Machine-learning estimates, not calculations

Q: What does ML-estimated r²SCAN+rVV10 give for Ga<sub>2</sub>AsP(100) [zincblende (110)] on top of tetragonal barium titanate (100)?
A: The work of interfacial separation is 0.71 J m⁻².